Values estimated by a neural network for real and hypothetical materials (not simulated directly)

According to ML-r2SCAN+rVV10 with HSE06 band edges, the Bi2OS2(001)/CuGaS2(110) interface has a ΔEv (Bi2OS2 relative to CuGaS2) of -0.37 eV. According to ML-r2SCAN+rVV10 with HSE06 band edges, the ZnAl2S4(110)/Sb2Se3(100) interface has a ΔEv (ZnAl2S4 relative to Sb2Se3) of -1.13 eV. At the ML-r2SCAN+rVV10 with HSE06 band edges level, the LiI(100)/Ba3V2O8(01-12) interface shows a ΔEv (LiI relative to Ba3V2O8) of 1.97 eV. At the ML-r2SCAN+rVV10 with HSE06 band edges level, P63mc MgTe(10-10) on P21/m PbTi3O7(001) shows a ΔEv (MgTe relative to PbTi3O7) of 1.69 eV. At the ML-r2SCAN+rVV10 with HSE06 band edges level, the Cu2SiS3(010)/InGaSb2(100) [zincblende (110)] interface shows a ΔEv (Cu2SiS3 relative to InGaSb2) of -0.74 eV. At the ML-r2SCAN+rVV10 with HSE06 band edges level, the AlSb(110)/As2SO6(001) interface shows a ΔEv (AlSb relative to As2SO6) of 3.37 eV. According to ML-r2SCAN+rVV10 with HSE06 band edges, the MgSe(100)/PbSe(110) interface has a ΔEv (MgSe relative to PbSe) of -0.77 eV. According to ML-r2SCAN+rVV10 with HSE06 band edges, the Bi2MoO6(110)/ThO2(111) interface, coincidence cell 3 has a ΔEv (Bi2MoO6 relative to ThO2) of 0.16 eV. According to ML-r2SCAN+rVV10 with HSE06 band edges, the CrN(100)/Si2N2O(110) interface has a ΔEv (CrN relative to Si2N2O) of 1.55 eV. At the ML-r2SCAN+rVV10 with HSE06 band edges level, Pm-3m ScF3(100) on Fm-3m BaF2(110), fit 2 shows a ΔEv (ScF3 relative to BaF2) of -0.90 eV. At the ML-r2SCAN+rVV10 with HSE06 band edges level, the Dy2O2Te(101)/Cu2CdSiSe4(110) interface (remark: 4f levels left out) shows a ΔEv (Dy2O2Te relative to Cu2CdSiSe4) of 0.68 eV. At the ML-r2SCAN+rVV10 with HSE06 band edges level, R3m BaTiO3(11-20) on P21/c SrNb2O6(011) shows a ΔEv (BaTiO3 relative to SrNb2O6) of 0.18 eV.